Surrogate-model predictions

formula & functional & ideal work of separation [J m⁻²] \\
\hline
hexagonal NaO (10$\bar{1}$0)/cubic PbS (110) stack & ML-r2SCAN+rVV10 & 1.28 \\
orthorhombic Nb$_5$B$_6$ (010)/3C-Ag (100) stack & ML-r2SCAN+rVV10 & 2.82 \\